Properties predicted by machine learning for real and hypothetical materials:

crystal & functional & remark & work of adhesion [J m-2] \\
\hline
2L-Zn(OH)$_2$ & ML-r²SCAN+rVV10 & this method failed a lab check & 0.530 \\
2L-InTeBr & ML-r²SCAN+rVV10 & this method failed a lab check & 0.203 \\